# ML estimates for possibly hypothetical materials

Compound & Space group & Method & ΔH$_{f}$ [eV per atom] \\
\hline
La$_{2}$NiO$_{6}$Si & P2$_{1}$/c & ML-r2SCAN+U & -3.17 \\